Estimates, from a fitted model

For each compound: ML-estimated energy of formation [eV/atom]; ML-estimated Debye temperature θ_D [K]; ML-estimated compression modulus [GPa]
Ca3PtO5 = -2.48, 416, 127
PbPdSb = -0.35, 185, 83
N7NaTa4 (C2/c) = -1.09, 414, 214
LiGd3Ta9CoO29 = -3.13, 430, 188
SmGaO3 = -3.09, 513, 185
Li5Rh3F14 = -2.44, 412, 50
Co2F5 = -2.18, 365, 42.8
Cs4CdCl6 = -2.08, 138, 14.5